# Properties predicted by machine learning for materials that may not exist (not first-principles results)

Compound; Functional; Interface energy per unit area [J/m²]
BaSi contact to 4H-SiC (0001); ML-r2SCAN; 1.85